ML-HSE06 + SOC gives the junction between In0.125Al0.6875Ga0.1875N and AlGaN (25% Al) (substrate: In0.125Al0.875N(0001)) a predicted band gap Eg of In0.125Al0.6875Ga0.1875N of 4.0 eV.